Estimated by a model fitted to DFT

1. monoclinic ZrO2 [P21/c], substitutional hafnium on the zirconium sublattice next to a sodium atom at an interstitial site: surrogate HSE06 complex binding energy for total charge +1 0.03 eV